## Ge/In$_{0.6875}$Al$_{0.25}$Ga$_{0.0625}$As interface, strained to GaAs (001)
ML-HSE06 with spin–orbit coupling results
remark: this method failed a lab check
hole barrier from the first layer into the second: 0.5 eV

## Ge/Si0.53125Ge0.46875 on GaAs(110)
ML-HSE06 with spin–orbit coupling results
remark: this method failed a lab check
hole barrier from the first layer into the second: 0.3 eV